Task: estimate the ML-r²SCAN result for DyAu2Si2 [I4/mmm].
Answer: reflectance (dip in reflectance) 47.0 %

Q: What does ML-r²SCAN give for Ti3Cr3FeSi2C3 [P-42_1m]?
A: The reflectance (dip in reflectance) is 46.5 %.

Q: What does ML-r²SCAN give for Y2Au3In6 [P-62m]?
A: The reflectance (dip in reflectance) is 56.5 %.

Q: What does ML-r²SCAN give for Mg2Sc5Ta9Te6C7 [P31m]?
A: The reflectance (dip in reflectance) is 36.1 %.

Task: estimate the ML-r²SCAN result for Ca10Ta6Ge5Mo9 [Cmmm].
Answer: reflectance (dip in reflectance) 45.4 %

Task: estimate the ML-r²SCAN result for SrPbO [P4/nmm].
Answer: reflectance (dip in reflectance) 28.9 %

Task: estimate the ML-r²SCAN result for CuMoPt5Rh6 [P-42m].
Answer: reflectance (dip in reflectance) 71.1 %

Task: estimate the ML-r²SCAN result for ScSiAuZn [F-43m].
Answer: reflectance (dip in reflectance) 46.8 %

Task: estimate the ML-r²SCAN result for ScMg2Si5 [Pbam].
Answer: reflectance (dip in reflectance) 60.3 %

Q: What does ML-r²SCAN give for LuMg4Ga2 [Cmmm]?
A: The reflectance (dip in reflectance) is 61.6 %.

Task: estimate the ML-r²SCAN result for LaTi2Ni2 [I4/mmm].
Answer: reflectance (dip in reflectance) 46.9 %

Task: estimate the ML-r²SCAN result for ZrMnCa [P63/mmc].
Answer: reflectance (dip in reflectance) 45.6 %